{"compound": "cubic SnF3(110) on an orthorhombic BaMgF4(010) substrate", "method": "ML-r2SCAN+rVV10 with HSE06 band edges", "valence band offset ΔEv (positive if lower in BaMgF4) [eV]": 2.83}
{"compound": "C2/m HgCdO2(11-1) on F-43m GaSb(111)A", "method": "ML-r2SCAN+rVV10 with HSE06 band edges", "valence band offset ΔEv (positive if lower in GaSb) [eV]": -1.89}
{"compound": "spinel ZnCr2O4(100) on a monoclinic NdPO4(011) substrate", "method": "ML-r2SCAN+rVV10 with HSE06 band edges", "remark": "4f levels left out", "valence band offset ΔEv (positive if lower in NdPO4) [eV]": 1.08}
{"compound": "P21/c Mg3P2O8(011) on I4/mmm CaO2(001)", "method": "ML-r2SCAN+rVV10 with HSE06 band edges", "valence band offset ΔEv (positive if lower in CaO2) [eV]": -1.99}
{"compound": "orthorhombic RuSb2(110) on a hexagonal MoS2(0001) substrate", "method": "ML-r2SCAN+rVV10 with HSE06 band edges", "valence band offset ΔEv (positive if lower in MoS2) [eV]": 0.31}
{"compound": "NaCl-type KH(100) on a trigonal SrZn2P2(0001) substrate", "method": "ML-r2SCAN+rVV10 with HSE06 band edges", "valence band offset ΔEv (positive if lower in SrZn2P2) [eV]": -2.29}
{"compound": "mullite-type Bi2Al4O9(100) on an anosovite-type Ta3N5(001) substrate", "method": "ML-r2SCAN+rVV10 with HSE06 band edges", "valence band offset ΔEv (positive if lower in Ta3N5) [eV]": -1.55}
{"compound": "hexagonal Ba4Ta2O9(10-10) on an orthorhombic ScAlN2(100) [wurtzite (11-20)] substrate", "method": "ML-r2SCAN+rVV10 with HSE06 band edges", "valence band offset ΔEv (positive if lower in ScAlN2) [eV]": -1.38}
{"compound": "trigonal Si3N4(10-10) on a rhombohedral Sr2NI(0001) substrate", "method": "ML-r2SCAN+rVV10 with HSE06 band edges", "valence band offset ΔEv (positive if lower in Sr2NI) [eV]": -0.41}
{"compound": "orthorhombic YCuS2(100) on a rhombohedral InSe(0001) substrate", "method": "ML-r2SCAN+rVV10 with HSE06 band edges", "valence band offset ΔEv (positive if lower in InSe) [eV]": -0.36}
{"compound": "tetragonal CuInS2(110) on a hexagonal ZnO(11-20) substrate", "method": "ML-r2SCAN+rVV10 with HSE06 band edges", "valence band offset ΔEv (positive if lower in ZnO) [eV]": 1.58}
{"compound": "monoclinic MgV2O6(001) on a t-HfO2(101) substrate", "method": "ML-r2SCAN+rVV10 with HSE06 band edges", "valence band offset ΔEv (positive if lower in HfO2) [eV]": -0.20}
{"compound": "R-3m AgScO2(0001) on R-3c Al2O3(01-12)", "method": "ML-r2SCAN+rVV10 with HSE06 band edges", "valence band offset ΔEv (positive if lower in Al2O3) [eV]": 3.61}
{"compound": "monoclinic HfSe3(001) on a t-HfO2(001) substrate", "method": "ML-r2SCAN+rVV10 with HSE06 band edges", "valence band offset ΔEv (positive if lower in HfO2) [eV]": 2.89}
{"compound": "cubic K2PtCl6(110) on an anosovite-type Ta3N5(001) substrate", "method": "ML-r2SCAN+rVV10 with HSE06 band edges", "valence band offset ΔEv (positive if lower in Ta3N5) [eV]": -2.05}
{"compound": "distorted antiperovskite Ca3AsN(100) on a tetragonal Sm2O2Te(101) substrate", "method": "ML-r2SCAN+rVV10 with HSE06 band edges", "remark": "4f levels left out", "valence band offset ΔEv (positive if lower in Sm2O2Te) [eV]": 1.02}